Approximate values: calculated results with some random noise added.

For the binding energy Eb (neutral pair from neutral constituents, positive if bound) for the molybdenum–germanium complex (MoIn–GeIn) in bixbyite indium sesquioxide, the approximate DFT-HSE06 value is about -0.80 eV.
For iron diffusing interstitially in ordered zinc blende GaInAs2 (q=+1, unpaired electrons: 3) (remark: The search reached its limit of time before it had tried every likely hop, so a lower path is likelier than usual), the migration energy in the (0 0 1) plane at the approximate DFT-r2SCAN level of theory is 0.90 eV.
Question: For Hg0.4375Mg0.5625S0.1875Se0.8125/Zn0.8125Cd0.1875Te on GaSb(110), what is the valence band lineup (Hg0.4375Mg0.5625S0.1875Se0.8125 measured from Zn0.8125Cd0.1875Te) in approximate HSE06+SOC? Answer: -0.9 eV.
In the case of an AlF3 (10-14) (R-3c)/PbS (110) (Fm-3m) junction, the valence band lineup (AlF3 measured from PbS) from approximate r2SCAN+rVV10 with HSE06 band edges is -6.9 eV.
For the 2D heterostructure SbI3/GaSe (remark: this method failed a lab check: barrier for holes), the approximate r2SCAN+rVV10 with HSE06 band edges valence band lineup (GaSe measured from SbI3) is 0.17 eV.
The approximate DFT-r2SCAN number for the interfacial segregation energy relative to bulk Al0.25Ga0.75N of the Al0.25Ga0.75N/GaN(0001) heterostructure with an interfacial N atom replaced by Sb (2.85×10¹⁴/cm²) is about -0.48 eV.
With approximate DFT-r2SCAN, the upper limit of the migration energy within the (1 0 0) plane for diffusion of the Sc(Al)-Va(Al) complex in θ-aluminium oxide (q=-3) is about 3.02 eV.
The approximate DFT-HSE06 functional places the E_mig for 3D diffusion for diffusion of the F(N)-Va(N) complex in zinc blende boron nitride (q=+3) (remark: The guest and the vacancy have formal charges of one sign, so they may repel, and be kept together only by the definition) at 6.28 eV.
